Estimates for ideal, clean interfaces

| compound | method | remark | separation work [J/m²] |
|---|---|---|---|
| Pmmn Cu3Sn(100) on P42/mnm SnO2(101) | estimated r²SCAN+rVV10 | this method failed a lab check: work of separation | 1.67 |